The (001) face of calcium phosphide (CaP<sub>7</sub>) (space group P2<sub>1</sub>/c) (from the bulk band edges) was studied in ML-r²SCAN, where its ionization potential equals 4.81 eV.
Within ML-HSE06, Te<sub>9</sub>H<sub>7</sub>ClCuN<sub>3</sub>O<sub>2</sub>(103) surface (space group P-1) (from the bulk band edges) is found to have an ionization potential of 5.06 eV.
Si<sub>2</sub>Se<sub>3</sub>S(001) surface (space group C2) (from the bulk band edges) was studied in ML-r2SCAN+rVV10, where its ionization potential equals 6.59 eV.
AgAlSeS(112) surface (space group Pmm2) (from the bulk band edges) was studied in ML-HSE06, where its ionization potential equals 6.11 eV.
Within ML-HSE06, the (100) surface of InPS4 (space group I-4) (from the bulk band edges) is found to have an ionization potential of 7.23 eV.
The (010) face of lanthanum zinc nickel sulfide (La<sub>2</sub>ZnNiS<sub>5</sub>) (space group Pbcm) (from the bulk band edges) was studied in ML-HSE06, where its ionization potential equals 6.06 eV.
Ge<sub>2</sub>BP(101) surface (space group I-42d) (from the bulk band edges) was studied in ML-HSE06, where its ionization potential equals 4.91 eV.
The (10-11) face of potassium sodium rhenium oxide (K<sub>3</sub>NaRe<sub>2</sub>O<sub>9</sub>) (space group P6<sub>3</sub>/mmc) (from the bulk band edges) was studied in ML-r²SCAN, where its ionization potential equals 5.46 eV.
Within ML-HSE06, the (001) surface of BiSc3S6 (space group P21/m) (from the bulk band edges) is found to have an ionization potential of 5.87 eV.
The (11-20) face of silver thulium sulfide (AgTmS<sub>2</sub>) (space group R-3m) (from the bulk band edges) was studied in ML-HSE06 (remark: 4f levels left out), where its ionization potential equals 5.96 eV.
SrTi(BO<sub>3</sub>)<sub>2</sub>(10-14) surface (space group R-3) (from the bulk band edges) was studied in ML-r²SCAN, where its ionization potential equals 7.02 eV.
Tm<sub>2</sub>Si<sub>2</sub>P<sub>6</sub>Se<sub>3</sub>O<sub>28</sub>(13-3) surface (space group Cc) (from the bulk band edges) was studied in ML-HSE06 (remark: 4f levels left out), where its ionization potential equals 8.80 eV.